A fitted model's guesses for materials that may not exist (not first-principles results):

* amorphous 44.9B2O3·42.5ZrO2·12.6P2O5: ML-DFT (r2SCAN) (remark: a learned potential made the glass) dielectric constant κ (static) 7.34
* amorphous 83HfO2·17ZnO: ML-DFT (r2SCAN) (remark: a learned potential made the glass) dielectric constant κ (static) 18.8
* amorphous Zn46P31B23 oxide: ML-DFT (r2SCAN) (remark: a learned potential made the glass) dielectric constant κ (static) 7.29
* amorphous 59.1HfO2·25.8Nb2O5·15.1WO3: ML-DFT (r2SCAN) (remark: a learned potential made the glass) dielectric constant κ (static) 17.6
* a-Si0.66Ti0.34O1.021N0.653: ML-DFT (r2SCAN) (remark: a learned potential made the glass) dielectric constant κ (static) 10.7
* a-Zr0.83Si0.17O1.357N0.429: ML-DFT (r2SCAN) (remark: a learned potential made the glass) dielectric constant κ (static) 22.7
* amorphous 54.7SiO2·24.2Al2O3·21.1GeO2: ML-DFT (r2SCAN) (remark: a learned potential made the glass) dielectric constant κ (static) 5.56
* amorphous Si61P29Fe10 oxide: ML-DFT (r2SCAN) (remark: a learned potential made the glass) dielectric constant κ (static) 4.58
* amorphous 50.6SiO2·28.9CaO·13.3B2O3·7.2Al2O3: ML-DFT (r2SCAN) (remark: a learned potential made the glass) dielectric constant κ (static) 6.40
* amorphous 66.7Al2O3·26.7SiO2·6.7BaO: ML-DFT (r2SCAN) (remark: a learned potential made the glass) dielectric constant κ (static) 8.0
* amorphous 51.5Al2O3·31.8HfO2·16.7ZrO2: ML-DFT (r2SCAN) (remark: a learned potential made the glass) dielectric constant κ (static) 12.4
* amorphous 36.1Al2O3·34HfO2·29.9WO3: ML-DFT (r2SCAN) (remark: a learned potential made the glass) dielectric constant κ (static) 11.2
* a-Si0.47Ba0.27Al0.2B0.06O0.702N0.598: ML-DFT (r2SCAN) (remark: a learned potential made the glass) dielectric constant κ (static) 10.1
* amorphous 56.2Al2O3·29.7SrO·14.1HfO2: ML-DFT (r2SCAN) (remark: a learned potential made the glass) dielectric constant κ (static) 10.1
* amorphous 31.6Al2O3·15.4Y2O3·27.9HfO2·25SiO2: ML-DFT (r2SCAN) (remark: a learned potential made the glass) dielectric constant κ (static) 11.5
* amorphous 48TeO2·31WO3·21PbO: ML-DFT (r2SCAN) (remark: a learned potential made the glass) dielectric constant κ (static) 21.3
* amorphous 90La2O3·10P2O5: ML-DFT (r2SCAN) (remark: a learned potential made the glass) dielectric constant κ (static) 24.6
* amorphous Co65Ir35 oxide: ML-DFT (r2SCAN) (remark: a learned potential made the glass) dielectric constant κ (static) 14.3
* amorphous In53Sn26Zn21 oxide: ML-DFT (r2SCAN) (remark: a learned potential made the glass) dielectric constant κ (static) 15.5
* a-Al0.75Hf0.25O0.713N0.608: ML-DFT (r2SCAN) (remark: a learned potential made the glass) dielectric constant κ (static) 12.9
* amorphous 29Al2O3·40SiO2·31HfO2: ML-DFT (r2SCAN) (remark: a learned potential made the glass) dielectric constant κ (static) 8.7
* amorphous 49.3Ta2O5·50.7ZrO2: ML-DFT (r2SCAN) (remark: a learned potential made the glass) dielectric constant κ (static) 20.2
* amorphous Sn79Ga12Ge5W4 oxide: ML-DFT (r2SCAN) (remark: a learned potential made the glass) dielectric constant κ (static) 14.2
* a-Ge17Se28S55: ML-DFT (r2SCAN) (remark: a learned potential made the glass) dielectric constant κ (static) 5.87
* amorphous 37Nb2O5·63WO3: ML-DFT (r2SCAN) (remark: a learned potential made the glass) dielectric constant κ (static) 15.8
* amorphous 27.5Ta2O5·20.8Y2O3·18.3Nb2O5·33.3TiO2: ML-DFT (r2SCAN) (remark: a learned potential made the glass) dielectric constant κ (static) 21.6
* amorphous 61.3La2O3·18.9Y2O3·19.8HfO2: ML-DFT (r2SCAN) (remark: a learned potential made the glass) dielectric constant κ (static) 24.4
* a-Ge38Si9Te42S11: ML-DFT (r2SCAN) (remark: a learned potential made the glass) dielectric constant κ (static) 21.3
* amorphous 86SnO2·14BaO: ML-DFT (r2SCAN) (remark: a learned potential made the glass) dielectric constant κ (static) 14.1
* amorphous 69Al2O3·31Nb2O5: ML-DFT (r2SCAN) (remark: a learned potential made the glass) dielectric constant κ (static) 12.8
* amorphous 66ZrO2·34SrO: ML-DFT (r2SCAN) (remark: a learned potential made the glass) dielectric constant κ (static) 18.8
* a-W41B59 (ρ = 2.815 g/cm³): ML-DFT (r2SCAN) (remark: a learned potential made the glass) dielectric constant κ (static) 17.1